crystal & space group & method & electron effective mass m* [mₑ] \\
\hline
KRhS2 & #2 & ML-r2SCAN & 0.83 \\
Cs2Ce2PaSe6 & #12 & ML-r²SCAN+rVV10 & 12.6 \\
K3Bi & #194 & ML-r²SCAN+rVV10 & 0.111 \\
LiCdNCl6 & C2 & ML-r²SCAN+rVV10 & 6.8 \\